Calculated results with some random noise added

4H-SiC, B on Si's site next to O on C's site by approximate HSE06 → binding energy associated with B_Si(-1) + O_C(+1) → B_Si–O_C(0) 1.34 eV
β-Ga2O3, empty O lattice site and N on the O sublattice side by side by approximate HSE06 → binding energy of the complex formed via N_O(0) + v_O(+2) → N_O–v_O(+2) 0.27 eV
diamond, nearest-neighbour pair of the Si-on-C substitution and the Si_C substitutional defect by approximate HSE06 → neutral complex dissociation energy -2.61 eV
cubic BN, nearest-neighbour pair of Si at a site normally held by B and the N vacancy by approximate HSE06 (remark: v_N can rearrange into a lower defect) → binding energy at E_F = the valence band's top -0.48 eV
wurtzite ZnO, vacancy left by a missing O atom in the first coordination shell of In occupying one Zn site by approximate HSE06 → binding energy evaluated at the valence band's top -1.07 eV
crystalline InGaZnO4, with Ga and Zn ordered in rows, complex of Zn at a Ga site and a V_O vacancy by approximate HSE06 → binding energy for Zn_Ga(-1) + v_O(+2) → Zn_Ga–v_O(+1) 0.89 eV
m-HfO2, F in place of one O atom next to S substituting for O by approximate HSE06 (remark: a level of F_O–S_O may be missing) → neutral complex dissociation energy 0.93 eV
diamond-cubic Ge, lithium interstitial beside indium at a germanium site by approximate HSE06 → binding energy at E_F = the valence band's top -0.08 eV
wurtzite GaN, nearest-neighbour configuration of a single Ge atom replacing Ga and the N_i defect by approximate HSE06 → binding energy when E_F lies at the valence band's top -0.67 eV
wurtzite AlN, one Ga atom in place of a host Al atom and Ga on the Al sublattice on neighbouring sites by approximate HSE06 → binding energy (positive if they attract) (Fermi level at the valence band's top) -0.09 eV
zinc-blende GaAs, Mg_Ga-Zn_Ga complex by approximate HSE06 → binding energy evaluated at the conduction band's bottom -0.06 eV
HfZrO4 (Pc), substitutional Ti on the Hf site adjacent to Al substituting for Hf, an ordered alloy by approximate HSE06 (remark: Al_Hf–Ti_Hf can rearrange into a lower defect) → binding energy of the neutral pair -0.09 eV
α-Al2O3, F on O's site next to Ga on Al's site by approximate HSE06 → binding energy, neutral complex from neutral partners 1.66 eV
zinc-blende GaP, complex of the N_P substitutional defect and the O_P substitutional defect at nearest-neighbour separation by approximate HSE06 → neutral complex dissociation energy -0.12 eV
2H-WS2 (P63/mmc), first-neighbour pair formed by substitutional Cl on the S site and the N_S substitutional defect by approximate HSE06 → stabilization energy of the pair in Cl_S(+1) + N_S(-1) → Cl_S–N_S(0) 0.7 eV
rutile SnO2, substitutional N on the O sublattice beside In replacing a Sn atom by approximate HSE06 (remark: In_Sn–N_O(+4) may not be converged; N_O(+4) may not be converged; the host may rearrange around N_O(+4)) → binding energy (positive if they attract) (In_Sn(0) + N_O(+4) → In_Sn–N_O(+4)) 3.39 eV
quartz-type GeO2, Al on Ge's site next to Y on Ge's site by approximate HSE06 (remark: Al_Ge–Y_Ge can rearrange into a lower defect; Y_Ge can rearrange into a lower defect) → pair binding energy (Al_Ge(0) + Y_Ge(0) → Al_Ge–Y_Ge(0)) 1.86 eV
hexagonal La2O3 (P-3m1), yttrium at a lanthanum site paired with yttrium substituting for lanthanum by approximate HSE06 → binding energy (positive if they attract) (Y_La(0) + Y_La(0) → Y_La–Y_La(0)) 0.16 eV
α-quartz SiO2, first-neighbour pair formed by a single Ge atom replacing Si and interstitial H by approximate HSE06 → binding energy for Ge_Si(0) + H_i(+1) → Ge_Si–H_i(+1) 0.21 eV
zinc-blende InP, single Cd atom replacing In directly beside one Si atom in place of a host In atom by approximate HSE06 → binding energy at E_F = the valence band's top 0.06 eV
silicon, one Fe atom in an interstitial position and Al at a site normally held by Si on neighbouring sites by approximate HSE06 → energy gain upon Al_Si(-1) + Fe_i(+1) + h⁺ → Al_Si–Fe_i(+1) 0.58 eV
C-type Y2O3, Al on Y's site next to Hf on Y's site by approximate HSE06 → binding energy, neutral complex from neutral partners 0.25 eV
bixbyite In2O3 (Ia-3), interstitial O directly beside Ti occupying one In site by approximate HSE06 → complex binding energy, Ti_In(+1) + O_i(+1) → Ti_In–O_i(+2) 0.09 eV
zinc-blende GaSb, substitutional Ga on the Sb site in the first coordination shell of substitutional Te on the Sb site by approximate HSE06 → defect-pair binding energy for Ga_Sb(-2) + Te_Sb(+1) → Ga_Sb–Te_Sb(-1) 0.42 eV